Within ML-r2SCAN+rVV10, a pair of Al_S and S_Al antisite defects in AlS in R-3m (charge: 0) is found to have a defect formation energy E_form of a closely spaced antisite pair of 5.44 eV. Within ML-r²SCAN, OSeSr₂(101) surface in I-42d is found to have a surface energy of 0.62 J/m^2. Within ML-r2SCAN with HSE06 band edges, a substitutional C impurity at the Sr site in CaO₉Sb₂Sr₃ in P2₁/c (remark: further charges may be stable) is found to have a trap level Et − Ev (0/-) of 4.01 eV. A substitutional F impurity at the Se site in CSe₂ in Cmce was studied in ML-r2SCAN with HSE06 band edges (remark: further charges may be stable), where its trap level Et − Ev (0/-) equals 1.43 eV. Within ML-r²SCAN, a dilute Ge solute in Al in Fm-3m is found to have an E_sol relative to the pure solute element of 0.68 eV. Within ML-HSE, Sr4Nb2O9 in P63/m is found to have an electronic part of the relative permittivity (εel) of 3.40. Within ML-r2SCAN+rVV10 with HSE06 band edges, the Au(001)–LaAlO₃(10−10) (rhombohedral perovskite structure) interface is found to have an n-type Schottky barrier of 2.44 eV. Within ML-LDA, HfPd₃TeZr₄ in Pnnm is found to have a bulk modulus of 143 GPa. C₂LaRu₂(001) surface in I4/mmm was studied in ML-r²SCAN, where its surface energy equals 1.50 J/m^2. Within ML-r²SCAN, Cs2FeCl2F4 in I4/mmm is found to have a hole effective mass mh* of 3.3 m_0. Co2Be2B in P-3m1 was studied in ML-GGA-PBEsol, where its electron-phonon resistivity at 300 K equals 10.6 uOhm cm. Fe₂S₆W in Pbcn was studied in ML-r2SCAN+U and HSE06, where its low-frequency dielectric constant equals 23.0.